Task: estimate the ML-r²SCAN0 result for Mg2GeO4 [Cmc21].
Answer: optical dielectric constant 3.14

Task: estimate the ML-r2SCAN result for the C8H6O5Pb (10-1) surface [P21/m] (from the bulk band edges).
Answer: ionization potential 6.04 eV

Task: estimate the ML-r²SCAN with HSE06 band edges result for Rh on 4H-SiC(0001) (remark: this method failed a lab check).
Answer: barrier height ΦBn 1.92 eV

Task: estimate the ML-r2SCAN result for TlFr4F5 [I4/m].
Answer: me* 0.80 m_0